Estimated by a model fitted to DFT

Crystal	Symmetry	Case	Method	Remark	Result
bulk 2H-WSe2	-	complex of the O-on-Se substitution and Li substituting for W at nearest-neighbour separation	ML-estimated HSE06	-	binding energy (positive if they attract) (Fermi level at mid-gap) 0.86 eV
wurtzite GaN	-	Ga-site Ta with an adjacent Ga vacancy in the -1 charge state	estimated HSE06	-	hopping barrier for long-range diffusion 2.62 eV
4H-SiC	-	nearest-neighbor pair of a C_i interstitial and substitutional Ti on the Si sublattice	ML-HSE06	-	stabilization energy of the pair in Ti_Si(0) + C_i(-2) → Ti_Si–C_i(-2) 1.52 eV
Cu2O	Pn-3m	nearest-neighbor pair of an extra, interstitial cobalt atom and copper replacing an oxygen atom	surrogate HSE06	shallow levels aren't counted	+1/0 level relative to the VBM 1.25 eV
crystalline InGaZnO4, with Ga and Zn ordered in rows	-	nearest-neighbor pair of a Zn_i interstitial and substitutional Sn on the Ga sublattice	ML-HSE06	-	complex binding energy for total charge +1 0.18 eV
monoclinic ZrO2	P21/c	N at an interstitial site with an extra O atom between lattice sites as its nearest neighbour	ML-predicted HSE06	shallow levels aren't counted	thermodynamic +2/+1 level above the valence band 1.63 eV
cubic BN	-	nearest-neighbor pair of substitutional Sc on the B sublattice and S on the N site	estimated HSE06	-	binding energy (positive if they attract) (S_N(+1) + Sc_B(0) + e⁻ → S_N–Sc_B(0)) -0.21 eV
GaAs	-	+2 state of Cu interstitial, zinc-blende	ML-HSE06	-	long-range migration barrier 0.38 eV
HfSiO4	I41/amd	complex of a La_Hf substitution and Re on the Hf site	ML-estimated HSE06	shallow levels aren't counted	E(-4/-5) − E_VBM 7.23 eV
fluorite CeO2	-	Se in place of one O atom beside a Mg_Ce substitution	ML-estimated HSE06	shallow levels aren't counted	+4/+2 charge-state transition energy above the VBM 1.21 eV
wurtzite ZnO	P63mc	complex of Sn on the Zn sublattice and a single Ni atom replacing Zn at nearest-neighbour separation	ML-HSE06	shallow levels aren't counted	ε(+2/+1) referenced to the valence band edge 2.23 eV
germanium	-	Hf_Ge-Sn_Ge complex	surrogate HSE06	-	binding energy of the pair in charge state 0 0 eV